Output of a DFT surrogate:

| Compound | Method | Remark | Density [g/cm³] |
|---|---|---|---|
| amorphous In76Sn13Sr6Ga5 oxide | ML-r²SCAN+rVV10 | a learned potential made the glass | 6.63 |
| amorphous Cu70N30 | ML-r2SCAN meta-GGA | a learned potential made the glass | 6.06 |
| amorphous Hf76La16Zr8 oxide | ML-r²SCAN+rVV10 | a learned potential made the glass | 8.59 |
| melt-quenched amorphous AlAsSeS (atomic ratio Al:As:Se:S = 7:8:74:11) | ML-r²SCAN+rVV10 | a learned potential made the glass | 3.94 |
| melt-quenched amorphous SiTeSe (atomic ratio Si:Te:Se = 20:39:41) | ML-r²SCAN+rVV10 | a learned potential made the glass | 4.33 |
| a-GaTaSi (atomic ratio Ga:Ta:Si = 74:13:13) | ML-r2SCAN meta-GGA | a learned potential made the glass | 7.45 |
| amorphous Zr69B20Si11 | ML-r2SCAN meta-GGA | a learned potential made the glass | 6.04 |
| melt-quenched amorphous Lu–Pb–Bi–Al–O (23.4 at.% Lu, 12.8 at.% Pb, 3.8 at.% Bi, 2.6 at.% Al and 57.4 at.% O) | ML-r²SCAN+rVV10 | a learned potential made the glass | 8.59 |
| amorphous Sn27Se26Hf24Al23 oxide | ML-r²SCAN+rVV10 | a learned potential made the glass | 5.95 |
| melt-quenched amorphous Si–Ti–O (23.7 at.% Si, 9.7 at.% Ti and 66.7 at.% O) | ML-r²SCAN+rVV10 | a learned potential made the glass | 2.52 |
| melt-quenched amorphous Ga13.5In12Sn12O62.4 | ML-r²SCAN+rVV10 | a learned potential made the glass | 6.30 |
| amorphous Ga36As24Zn21Zr19 oxide | ML-r²SCAN+rVV10 | a learned potential made the glass | 5.06 |